Estimates for ideal, clean interfaces

With estimated r2SCAN+rVV10, we obtain for Zr(0001) (P6_3/mmc) on Ta5B6(010) (Cmmm) a work of separation of 5.32 J/m^2.